At the ML-r²SCAN level, the (100) surface of Sc5Si6SbPd2 in Pnn2 shows a workfunction of 4.15 eV.

At the ML-r²SCAN level, the (001) surface of Co2NiGaGe2 in Cmmm shows a workfunction of 4.75 eV.

At the ML-r²SCAN level, the (0 0 1) Y3MgSn2 surface in P21/m shows a workfunction of 3.12 eV.

According to ML-r²SCAN, the (0 0 1) InO surface in Fm-3m has a workfunction of 4.13 eV.

According to ML-r²SCAN, the (0 4 1) ZrNb2Si surface in Cmcm has a workfunction of 3.91 eV.

At the ML-GGA-PBEsol level, the (010) surface of TaW2B in Cmcm shows a workfunction of 5.12 eV.

At the ML-r²SCAN level, the (1 0 0) NaZnSb surface in P4/nmm shows a workfunction of 3.56 eV.

According to ML-r²SCAN, the (1 1 2) FeSnOS surface in P4/nmm has a workfunction of 4.22 eV.

At the ML-r²SCAN level, the (301) surface of CrCo2Te6 in P42/mnm shows a workfunction of 4.92 eV.

According to ML-r²SCAN, the (11-22) Ti2Fe3P surface in P63/mmc has a workfunction of 3.99 eV.

At the ML-r2SCAN+rVV10 level, the (21-30) Ta5Ge3B surface in P63/mcm shows a workfunction of 4.64 eV.

At the ML-r2SCAN+rVV10 level, the (3 3 1) RhCdBi surface in F-43m shows a workfunction of 4.29 eV.

At the ML-r²SCAN level, the (0001) Ti4Al2ON surface in P-3m1 shows a workfunction of 4.46 eV.

According to ML-r²SCAN, the (1 0 0) UWB4 surface in Pbam has a workfunction of 4.04 eV.

At the ML-r²SCAN level, the (21-30) Si2Mn surface in P6/mmm shows a workfunction of 4.42 eV.

At the ML-r²SCAN level, the (101) surface of MnCoSi in P21/m shows a workfunction of 4.29 eV.